Q: What does ML-r²SCAN with HSE06 band edges give for nitrogen incorporated on the phosphorus sublattice in P14 Sn1 Zn1 (#62) (in the growth that favours it most) (remark: further charges may be stable)?
A: The defect formation energy with EF halfway between the VBM and CBM is 1.20 eV.

Task: estimate the ML-r²SCAN+rVV10 with HSE06 band edges result for the TaC (100)/SiC2N4 (111) contact (remark: this method failed a lab check).
Answer: Ec − EF at the interface 2.64 eV

Task: estimate the ML-r²SCAN+rVV10 result for AgAuF4 (110) on a MgGeAs2 (110) substrate, coincidence cell 2 (remark: this method failed a lab check).
Answer: interface separation energy 1.89 J/m²

Q: What does ML-r²SCAN give for Ca1 F8 Y2 (#12)?
A: The hole effective mass mp* is 5.7 mₑ.

Q: What does ML-r²SCAN+rVV10 give for the (110) surface of In1 Li2 Te4 Y1 (#82)?
A: The specific surface energy is 0.44 J/m².

Q: What does ML-r²SCAN give for TaPt3/InP (110)?
A: The specific interfacial energy is 0.85 J/m².

Q: What does ML-HSE06+SOC give for In0.9375Ga0.0625As0.9375Sb0.0625/Hg0.125Zn0.875S0.4375Te0.5625 (substrate: ZnTe(001)) (remark: this method failed a lab check)?
A: The Ec(Hg0.125Zn0.875S0.4375Te0.5625) - Ec(In0.9375Ga0.0625As0.9375Sb0.0625) is 0.91 eV.

Q: What does ML-HSE give for lead tetragermanate (#141)?
A: The predicted bandgap is 4.99 eV.

Q: What does ML-r²SCAN with HSE06's shift give for Hf0.44Al0.33La0.23O0.7N0.68 glass (remark: a learned potential made the glass; this method failed a lab check)?
A: The predicted band gap energy by the Tauc method is 3.51 eV.

Task: estimate the ML-r²SCAN with HSE06 band edges result for VP/GaAs (110) (remark: this method failed a lab check).
Answer: Ec − EF at the interface 0.65 eV

Task: estimate the ML-r²SCAN result for the (011) surface of Ti2MoRh (Ama2).
Answer: specific surface energy 2.59 J/m²

Q: What does ML-r²SCAN give for Ag with Sr in solid solution (600 K)?
A: The grain boundary segregation free energy is -0.90 eV.